ML-r2SCAN+rVV10 predicts that K2TlZnCdBr7 (P1) has a conduction-band effective mass of 1.00 m0.

ML-r2SCAN+rVV10 predicts that Ag2GeMnSe2Te2 (C2) has a conduction-band effective mass of 0.151 m0.

ML-r2SCAN+rVV10 gives Sr8VSb5 (I-4) a conduction-band effective mass of 3.1 m0.

ML-r²SCAN predicts that BaO5Te2 (P21/c) has a conduction-band effective mass of 1.94 m0.